Estimated by a model fitted to DFT

{"compound": "Pnma NiGe(101) on P4/nmm LaOF(101)", "method": "ML-estimated r²SCAN+rVV10", "remark": "this method failed a lab check: work of separation", "ideal work of separation (W_sep) [J m⁻²]": 1.03}